Predictions of a model fitted to DFT for real and hypothetical materials (not calculations):

Within ML-r2SCAN+rVV10 with HSE06 band edges, 1L h-BN contacted by Tl(10-10) (remark: this method failed a lab check) is found to have an electron barrier of 2.29 eV.

monolayer MoSe2 on Td-MoTe2 was studied in ML-r2SCAN+rVV10 with HSE06 band edges (remark: this method failed a lab check), where its electron barrier equals 0.94 eV.

1L PdSe<sub>2</sub> contacted by Co(0001) was studied in ML-r2SCAN+rVV10 with HSE06 band edges (remark: this method failed a lab check), where its electron barrier equals 1.05 eV.

Within ML-r2SCAN+rVV10 with HSE06 band edges, 1L SnS contacted by TaC(100) (remark: this method failed a lab check) is found to have an electron barrier of 0.54 eV.

Within ML-r2SCAN+rVV10 with HSE06 band edges, 1L PdSe<sub>2</sub> contacted by Sn(100) (remark: this method failed a lab check) is found to have an electron barrier of 0.69 eV.

Within ML-r2SCAN+rVV10 with HSE06 band edges, 1L HfSe<sub>2</sub> contacted by Al(100) (remark: this method failed a lab check) is found to have an electron barrier of 0.26 eV.

Within ML-r2SCAN+rVV10 with HSE06 band edges, 1L Bi<sub>2</sub>Se<sub>3</sub> contacted by TaN(100) (remark: this method failed a lab check) is found to have an electron barrier of -0.76 eV.

monolayer ZrNCl on In(101) was studied in ML-r2SCAN+rVV10 with HSE06 band edges (remark: this method failed a lab check), where its electron barrier equals 0.16 eV.

Within ML-r2SCAN+rVV10 with HSE06 band edges, 1L SnS<sub>2</sub> contacted by Pb(100) (remark: this method failed a lab check) is found to have an electron barrier of 0.18 eV.

monolayer PtTe2 on Pd(111) was studied in ML-r2SCAN+rVV10 with HSE06 band edges (remark: this method failed a lab check), where its electron barrier equals 1.03 eV.

1L ZrSe<sub>2</sub> contacted by Nb(110) was studied in ML-r2SCAN+rVV10 with HSE06 band edges (remark: this method failed a lab check), where its electron barrier equals 0.35 eV.

Within ML-r2SCAN+rVV10 with HSE06 band edges, 1L GaSe contacted by Ru(11-20) (remark: this method failed a lab check) is found to have an electron barrier of 1.04 eV.

1L α-In<sub>2</sub>Se<sub>3</sub> (tetrahedral In down) contacted by Ga(010) was studied in ML-r2SCAN+rVV10 with HSE06 band edges (remark: this method failed a lab check), where its electron barrier equals 0.32 eV.

1L TiS<sub>3</sub> contacted by Cu(111) was studied in ML-r2SCAN+rVV10 with HSE06 band edges (remark: this method failed a lab check), where its electron barrier equals 0.19 eV.

1L PtS<sub>2</sub> contacted by CuZn(110) was studied in ML-r2SCAN+rVV10 with HSE06 band edges (remark: this method failed a lab check), where its electron barrier equals 1.01 eV.

Within ML-r2SCAN+rVV10 with HSE06 band edges, 1L PtSe<sub>2</sub> contacted by ZrSiTe (remark: this method failed a lab check) is found to have an electron barrier of 0.95 eV.

1L MoTe<sub>2</sub> contacted by Ni(111) was studied in ML-r2SCAN+rVV10 with HSE06 band edges (remark: this method failed a lab check), where its electron barrier equals 0.71 eV.

Within ML-r2SCAN+rVV10 with HSE06 band edges, monolayer WSSe (Se side down) on Cu(110) (remark: this method failed a lab check) is found to have an electron barrier of 0.76 eV.

1L WSi<sub>2</sub>N<sub>4</sub> contacted by NiAl(110) was studied in ML-r2SCAN+rVV10 with HSE06 band edges (remark: this method failed a lab check), where its electron barrier equals 1.64 eV.

1L HfSe<sub>2</sub> contacted by Pt(110) was studied in ML-r2SCAN+rVV10 with HSE06 band edges (remark: this method failed a lab check), where its electron barrier equals 0.45 eV.

1L ZrS<sub>2</sub> contacted by VN(100) was studied in ML-r2SCAN+rVV10 with HSE06 band edges (remark: this method failed a lab check), where its electron barrier equals 0.31 eV.

Within ML-r2SCAN+rVV10 with HSE06 band edges, monolayer ZrSe2 on Cu(100) (remark: this method failed a lab check) is found to have an electron barrier of 0.25 eV.

1L α-In<sub>2</sub>Se<sub>3</sub> (tetrahedral In down) contacted by HfN(100) was studied in ML-r2SCAN+rVV10 with HSE06 band edges (remark: this method failed a lab check), where its electron barrier equals 0.02 eV.

1L PtTe<sub>2</sub> contacted by AuAl<sub>2</sub>(111) was studied in ML-r2SCAN+rVV10 with HSE06 band edges (remark: this method failed a lab check), where its electron barrier equals 0.79 eV.

Within ML-r2SCAN+rVV10 with HSE06 band edges, 1L MoTe<sub>2</sub> contacted by TaSe<sub>2</sub> (remark: this method failed a lab check) is found to have an electron barrier of 1.37 eV.

1L PtTe<sub>2</sub> contacted by TiTe<sub>2</sub> was studied in ML-r2SCAN+rVV10 with HSE06 band edges (remark: this method failed a lab check), where its electron barrier equals 0.84 eV.

Within ML-r2SCAN+rVV10 with HSE06 band edges, monolayer HfSe2 on ZrTe2 (remark: this method failed a lab check) is found to have an electron barrier of 0.31 eV.

1L WSSe (S side down) contacted by VTe<sub>2</sub> was studied in ML-r2SCAN+rVV10 with HSE06 band edges (remark: this method failed a lab check), where its electron barrier equals 0.84 eV.

1L GaS contacted by Cu(111) was studied in ML-r2SCAN+rVV10 with HSE06 band edges (remark: this method failed a lab check), where its electron barrier equals 0.55 eV.

Within ML-r2SCAN+rVV10 with HSE06 band edges, monolayer InSe on Cu(111) (remark: this method failed a lab check) is found to have an electron barrier of 0.23 eV.

1L WSSe (Se side down) contacted by Pd(100) was studied in ML-r2SCAN+rVV10 with HSE06 band edges (remark: this method failed a lab check), where its electron barrier equals 1.25 eV.

monolayer GeS on Al(111) was studied in ML-r2SCAN+rVV10 with HSE06 band edges (remark: this method failed a lab check), where its electron barrier equals 0.90 eV.